Estimated by a model fitted to DFT

[ML-estimated HSE06] zinc-blende GaSb (F-43m), interstitial C next to interstitial Cu: charge-conserving binding energy for C_i(-2) + Cu_i(+1) → C_i–Cu_i(-1) = 1.04 eV
[ML-predicted HSE06] 4H-SiC, first-neighbour pair formed by Si at an interstitial site and the F_i defect: binding energy at E_F = mid-gap = 1.87 eV
[ML-predicted HSE06] wurtzite ZnO (P63mc), Mo on Zn's site next to interstitial Zn: energy lowering upon pairing, Mo_Zn(+1) + Zn_i(+2) + e⁻ → Mo_Zn–Zn_i(+2) = 0.19 eV
[ML-predicted HSE06] cubic scandium sesquioxide, sodium substituting for scandium next to the vanadium interstitial: binding energy (Fermi energy at the conduction band edge, positive = bound) = -0.07 eV
[estimated HSE06] theta-Al2O3, nearest-neighbour pair of substitutional Li on the Al site and the Ge_Al substitutional defect: energy released by the reaction Ge_Al(+1) + Li_Al(+1) → Ge_Al–Li_Al(+2) = -0.28 eV
[ML-estimated HSE06] tetragonal SrTiO3 (I4/mcm), vacancy left by a missing Ti atom next to one B atom in place of a host Sr atom: stabilization energy of the pair in B_Sr(+2) + v_Ti(0) → B_Sr–v_Ti(+2) = 0.56 eV
[ML-estimated HSE06] α-quartz SiO2, interstitial Cu next to interstitial O: binding energy with pair and constituents neutral = 4.77 eV
[ML-predicted HSE06] m-HfO2, Te on O's site next to interstitial H: fixed-charge binding energy (q = +5) = -0.42 eV
[surrogate HSE06] zinc-blende SiGe, C atom occupying a Si site paired with Cu on the Si site, an ordered alloy: binding energy with the Fermi level at mid-gap = 0.22 eV
[ML-estimated HSE06] bulk 2H-MoS2, complex of substitutional Mn on the Mo sublattice and Se on the S site: neutral complex dissociation energy = 0 eV
[estimated hybrid DFT (HSE06)] hafnium orthosilicate (I4₁/amd), complex of a vacancy on the Si sublattice and an interstitial vanadium atom: binding energy (positive if they attract) (v_Si(-4) + vanadium_i(+2) → v_Si–vanadium_i(-2)) = 5.26 eV
[ML-predicted HSE06] wurtzite GaN, V_Ga-Ni_i pair: binding energy (positive if they attract) (v_Ga(0) + Ni_i(+2) → v_Ga–Ni_i(+2)) = 2.15 eV
[surrogate HSE06] rutile SnO2 (P42/mnm), nearest-neighbor pair of antimony at a tin site and carbon at an oxygen site: binding energy at E_F = the conduction band's bottom = 0.91 eV
[surrogate HSE06] tungstenite (WS2) (P63/mmc), Ag on W's site next to C on W's site: energy released by the reaction Ag_W(-2) + C_W(-1) → Ag_W–C_W(-3) = 0.22 eV
[ML-HSE06] α-quartz GeO2, complex of an Al atom occupying a Ge site and a Na atom occupying a Ge site: binding energy (positive if they attract) (Al_Ge(-1) + Na_Ge(-3) → Al_Ge–Na_Ge(-4)) = -1.97 eV
[ML-estimated HSE06] bixbyite In2O3, Cl on the O sublattice next to substitutional Ga on the In site: binding energy in the neutral charge state = 0.41 eV
[ML-estimated HSE06] C (Fd-3m), iodine atom occupying a carbon site next to substitutional zinc on the carbon sublattice: binding energy (positive if they attract) (I_C(+1) + Zn_C(-2) → I_C–Zn_C(-1)) = 3.99 eV
[surrogate HSE06] beta-Ga2O3, carbon in place of one oxygen atom next to an extra, interstitial manganese atom: binding energy (positive if they attract) (C_O(+4) + Mn_i(+3) → C_O–Mn_i(+7)) = -2.53 eV
[ML-predicted HSE06] diamond cubic Si, complex of the Al_Si substitutional defect and the F-on-Si substitution at nearest-neighbour separation: binding energy (positive if they attract) (Al_Si(-1) + F_Si(+1) → Al_Si–F_Si(0)) = 1.87 eV
[ML-predicted HSE06] HfZrO4 (Pc), Be_Zr substitution next to Li at a Zr site, an ordered alloy: binding energy of the 0 complex = 1.7 eV
[estimated HSE06] beta-Si3N4, complex of Ba on the Si site and substitutional Si on the N sublattice: stabilization energy of the pair in Ba_Si(-2) + Si_N(-1) → Ba_Si–Si_N(-3) = -0.51 eV
[ML-predicted HSE06] h-BN, In on the B sublattice in the first coordination shell of the Ag_B substitutional defect: complex binding energy for total charge +1 = 0.96 eV
[estimated HSE06] m-ZrO2, Fe on Zr's site next to Sc on Zr's site: pair binding energy (Fe_Zr(0) + Sc_Zr(-1) → Fe_Zr–Sc_Zr(-1)) = 0.12 eV
[ML-estimated HSE06] zinc-blende BAs, nearest-neighbor pair of La replacing a B atom and an Al atom occupying a B site: binding energy when E_F lies at mid-gap = -0.06 eV
[ML-predicted HSE06] ZB GaAs, complex of Cd replacing a Ga atom and an extra, interstitial Na atom: charge-conserving binding energy for Cd_Ga(-1) + Na_i(+1) → Cd_Ga–Na_i(0) = 0.43 eV
[ML-predicted HSE06] zinc-blende InP (F-43m), complex of the Sr_In substitutional defect and one As atom in place of a host In atom at nearest-neighbour separation: energy lowering upon pairing, As_In(0) + Sr_In(-1) → As_In–Sr_In(-1) = 0.37 eV
[ML-predicted HSE06] bulk 2H-WSe2, B on W's site next to N on Se's site: energy released by the reaction B_W(-2) + N_Se(-1) → B_W–N_Se(-3) = -0.93 eV
[surrogate HSE06] rock-salt MgO, nearest-neighbor pair of Zr replacing a Mg atom and S replacing an O atom: pair binding energy (S_O(0) + Zr_Mg(+2) → S_O–Zr_Mg(+2)) = 0.11 eV
[ML-estimated HSE06] InGaZnO4 (P2/m), 1NN complex of substitutional Y on the Zn site with a single Ga vacancy, an ordered alloy: binding energy (attraction positive) for Y_Zn(+1) + v_Ga(-3) → Y_Zn–v_Ga(-2) = 1.43 eV
[ML-estimated HSE06] diamond-cubic Ge, In-on-Ge substitution and Al occupying one Ge site side by side: binding energy (positive if they attract) (Fermi level at mid-gap) = -0.64 eV